A fitted model's guesses for real and hypothetical materials (not first-principles results).

When vacancy-mediated In self-diffusion in cubic In4PAs3 (P-43m) (ion charge: 3, path: the easiest) is calculated with ML-r2SCAN+rVV10 on a learned potential's paths, the migration barrier is 1.6 eV. When vacancy-mediated Te self-diffusion in monoclinic Hf7TeO16 (Pc) (ion charge: 2, path: the easiest) is calculated with ML-HSE06 on a learned potential's paths, the migration barrier is 2.7 eV. When vacancy-mediated Mg self-diffusion in orthorhombic La3ScMg2 (Cmmm) (path: the easiest) is calculated with ML-r2SCAN on a learned potential's paths, the migration barrier is 0.7 eV. When vacancy-mediated La self-diffusion in monoclinic Sr3LaV3O12 (Cm) (ion charge: 1, path: the easiest) is calculated with ML-HSE06 on a learned potential's paths, the migration barrier is 2.0 eV. We ran ML-r2SCAN+rVV10 on a learned potential's paths on vacancy-mediated Mg self-diffusion in orthorhombic Mg2HgTeSe2 (Cmc2_1) (ion charge: 2, path: the easiest) and found that its migration barrier is 0.7 eV. When vacancy-mediated O self-diffusion in triclinic C12H17N3O2 (P-1) (ion charge: -2, path: the easiest) is calculated with ML-r2SCAN on a learned potential's paths, the migration barrier is 1.2 eV. We ran ML-r2SCAN on a learned potential's paths on Sr hopping between interstitial positions in hexagonal Sr3Co(CO)3 (P6_3/m) (ion charge: 2, path: the easiest) and found that its migration barrier is 0.9 eV. We ran ML-HSE06 on a learned potential's paths on vacancy-mediated Mg self-diffusion in orthorhombic Mg3SrO4 (Pnnm) (ion charge: 2, path: the easiest) and found that its migration barrier is 1.2 eV. We ran ML-r2SCAN on a learned potential's paths on vacancy-mediated C self-diffusion in hexagonal PtC (P-6m2) (path: the easiest) and found that its migration barrier is 1.6 eV. We ran ML-r2SCAN on a learned potential's paths on vacancy-mediated O self-diffusion in tetragonal PbSi17O36 (I-4) (ion charge: -2, path: the easiest) and found that its migration barrier is 1.4 eV. When vacancy-mediated Bi self-diffusion in tetragonal Bi2AmO4I (P4/mmm) (ion charge: 2, path: the easiest) is calculated with ML-HSE06 on a learned potential's paths, the migration barrier is 2.4 eV. When Cu hopping between interstitial positions in cubic Cu3GeO (Pm-3m) (ion charge: 2, path: the easiest) is calculated with ML-r2SCAN on a learned potential's paths, the migration barrier is 0.2 eV. When O migration by the vacancy mechanism in Hf3SbRuO10 (Fmmm) (charge: -2, path: the easiest) is calculated with ML-r2SCAN on a learned potential's paths, the migration barrier is 1.1 eV. When Nb migration by the vacancy mechanism in BaNb6O16 (Amm2) (charge: 2, path: the easiest) is calculated with ML-HSE06 on a learned potential's paths, the migration barrier is 2.3 eV. When O hopping between interstitial positions in orthorhombic CaLu2O4 (Cmcm) (ion charge: -2, path: the easiest) is calculated with ML-r2SCAN on a learned potential's paths, the migration barrier is 0.4 eV. When vacancy-mediated N self-diffusion in trigonal Sc3CNS (P-3m1) (path: the easiest) is calculated with ML-r2SCAN on a learned potential's paths, the migration barrier is 3.0 eV. When S hopping between interstitial positions in orthorhombic In3SbS4 (Pnma) (path: the easiest) is calculated with ML-r2SCAN on a learned potential's paths, the migration barrier is 0.8 eV. We ran ML-HSE06 on a learned potential's paths on Se migration by the vacancy mechanism in NiMoSe4 (P2/c) (charge: -2, path: the easiest) and found that its migration barrier is 1.1 eV. We ran ML-r2SCAN on a learned potential's paths on Br migration by the vacancy mechanism in H23C26BrN2O4 (P-1) (charge: 2, path: the easiest) and found that its migration barrier is 1.1 eV. We ran ML-r2SCAN on a learned potential's paths on C hopping between interstitial positions in cubic Ti3ZnC (Pm-3m) (path: the easiest) and found that its migration barrier is 1.3 eV. We ran ML-r2SCAN on a learned potential's paths on vacancy-mediated Cu self-diffusion in tetragonal Cu2TlGaS4 (I-4) (ion charge: 1, path: the easiest) and found that its migration barrier is 1.0 eV. We ran ML-HSE06 on a learned potential's paths on vacancy-mediated Ba self-diffusion in trigonal Ba3CeSn2O9 (P-3m1) (ion charge: 2, path: the easiest) and found that its migration barrier is 3.6 eV. When Sr migration by the vacancy mechanism in Sr4Nb2O9 (P63/m) (charge: 2, path: the easiest) is calculated with ML-r2SCAN on a learned potential's paths, the migration barrier is 1.0 eV. We ran ML-r2SCAN on a learned potential's paths on vacancy-mediated Tl self-diffusion in rhombohedral TlAlO2 (R32) (ion charge: 2, path: the easiest) and found that its migration barrier is 0.8 eV.